Estimated by a model fitted to DFT

| Compound | Symmetry | System | Theory | Remark | Result |
|---|---|---|---|---|---|
| monoclinic HfO2 | P21/c | 1NN complex of Cd on the Hf sublattice with one N atom in an interstitial position | ML-HSE06 | shallow levels aren't counted | E(+1/0) − E_VBM 1.57 eV |
| 4H-SiC | - | Cl at a site normally held by C immediately neighbouring the Bi-on-Si substitution | ML-estimated HSE06 | - | complex binding energy for total charge 0 1.65 eV |